Within ML-HSE06 hybrid DFT, a Rb-on-Bi antisite defect in cubic Rb₃BiO₃ in I4̄3m, #217 (remark: further charges may be stable) is found to have a charge-state transition level (-/0) referenced to the VBM of 1.44 eV. B substituting for C in orthorhombic AlSiCN in Pmc2₁, #26 was studied in ML-DD-RSH-CAM (remark: further charges may be stable), where its charge-state transition level (-/0) referenced to the VBM equals 1.68 eV. Within ML-DD-RSH-CAM, Li substituting for Ca in triclinic CaZrGeO₅ in P1̄, #2 (remark: further charges may be stable) is found to have a charge-state transition level (-/0) referenced to the VBM of 2.47 eV. The Se vacancy in tetragonal AgAlSe₂ in I4̄2d, #122 was studied in ML-HSE06 hybrid DFT (remark: further charges may be stable), where its charge-state transition level (-/0) referenced to the VBM equals 1.97 eV. Within ML-DD-RSH-CAM, Dy substituting for K in tetragonal K₂PaNbO₆ in P4mm, #99 (remark: further charges may be stable; 4f levels left out) is found to have a charge-state transition level (-/0) referenced to the VBM of 5.22 eV. Within ML-HSE06 hybrid DFT, N substituting for F in orthorhombic Al₂GeO₄F₂ in Pnma, #62 (remark: further charges may be stable) is found to have a charge-state transition level (-/0) referenced to the VBM of 3.33 eV. Mg on Ga's site in ScGa7As8 in F-43m was studied in ML-r2SCAN with HSE06 band edges (remark: further charges may be stable), where its charge-state transition level (-/0) referenced to the VBM equals 0.03 eV. A N self-interstitial in rhombohedral HgCN₂ in R3̄m, #166 was studied in ML-HSE06 hybrid DFT (remark: further charges may be stable), where its charge-state transition level (-/0) referenced to the VBM equals 1.54 eV. Within ML-HSE06 hybrid DFT, a Li-on-Ga antisite defect in orthorhombic ordered LiIn₀.₇₅Ga₀.₂₅S₂ in C222, #21 (remark: further charges may be stable) is found to have a charge-state transition level (-/0) referenced to the VBM of 1.05 eV. Within ML-r2SCAN with HSE06 band edges, the Sb vacancy in monoclinic ordered BeSiAs₁.₅Sb₀.₅ in C2, #5 (remark: further charges may be stable) is found to have a charge-state transition level (-/0) referenced to the VBM of 0.82 eV. Mg substituting for Er in monoclinic NaErO₂ in C2/c, #15 was studied in ML-HSE06 hybrid DFT (remark: further charges may be stable; 4f levels left out), where its charge-state transition level (-/0) referenced to the VBM equals 0.72 eV. The C vacancy in rhombohedral C₁₂H₁₈ in R3̄, #148 was studied in ML-r2SCAN with HSE06 band edges (remark: further charges may be stable), where its charge-state transition level (-/0) referenced to the VBM equals 4.30 eV.